Surrogate-model predictions

We ran estimated r2SCAN+rVV10 on Pm-3m TaIr3(100) on I4/mmm TiGa3(112) and found that its ideal work of separation (W<sub>sep</sub>) is 4.58 J m⁻². We ran estimated r2SCAN+rVV10 on P63/mcm Zr5Al3C(10-10) on I4/mmm HfH2(101) and found that its ideal work of separation (W<sub>sep</sub>) is 2.5 J m⁻². When NdSe (100) deposited on ZrSi<sub>2</sub> (001) is calculated with estimated r2SCAN+rVV10, the ideal work of separation (W<sub>sep</sub>) is 1.54 J m⁻². We ran estimated r2SCAN+rVV10 on Pnma Co2Si(101) on Fm-3m Pt(100) and found that its ideal work of separation (W<sub>sep</sub>) is 4.77 J m⁻². We ran estimated r2SCAN+rVV10 on RuAl(110) on CoSi2(110) (fluorite structure) (remark: this method has passed no lab check, and failed one on pairs that react) and found that its separation work is 4.24 J m⁻². We ran estimated r2SCAN+rVV10 on LuIr<sub>2</sub> (111) deposited on Ni<sub>3</sub>N (0001) and found that its ideal work of separation (W<sub>sep</sub>) is 4.58 J m⁻². When I4/mmm TiGa3(112) on R-3m Bi2Te2Se(0001) is calculated with estimated r2SCAN+rVV10 (remark: this method failed a lab check: work of separation), the ideal work of separation (W<sub>sep</sub>) is 0.68 J m⁻². We ran estimated r2SCAN+rVV10 on Ga (010) deposited on Ta<sub>2</sub>C (01−11) (remark: this method has passed no lab check, and failed one on pairs that react) and found that its separation work is 2.7 J m⁻².